crystal	space group	system	theory	remark	result
orthorhombic Fe$_{2}$MnMo$_{2}$Si	Cmcm	-	ML-r²SCAN	-	E$_{f}$ -0.1 eV atom⁻¹
BeS(110)/La$_{2}$Zr$_{2}$O$_{7}$(110) heterojunction	-	-	ML-r2SCAN+rVV10 with HSE06 band edges	-	VBM of BeS relative to La$_{2}$Zr$_{2}$O$_{7}$ 1.3 eV
KTaO3/PbSnO3 on PbHf0.25Sn0.75O3(001)	-	-	an ML model of a dielectric-dependent hybrid + spin-orbit coupling	this method failed a lab check	CBM of PbSnO$_{3}$ relative to KTaO$_{3}$ -0.1 eV
triclinic V$_{2}$Be$_{2}$O$_{7}$	P1	-	ML-r2SCAN+rVV10	-	predicted VBM–CBM gap 2.6 eV
orthorhombic NiHf$_{4}$Ge$_{4}$(011) surface	Pnma	-	ML-RPBE	-	energy of adsorption of OH (GGA-RPBE) -1.7 eV
B$_{12}$Co$_{46}$Fe$_{42}$ metallic glass	-	-	ML-r²SCAN	a learned potential made the glass	density 8.0 g/cm³
a-AlTaO$_{x}$N$_{y}$ (Al:Ta = 90:10, O:N = 89:11)	-	-	ML-r²SCAN	a learned potential made the glass	predicted E$_{g}$ (with band tails) 3.4 eV
Rh2Al5	C2/m	Al and Rh on each other's sites, charge: 0	ML-r²SCAN	-	swap energy ΔE$_{swap}$ for two nearby atoms 1.7 eV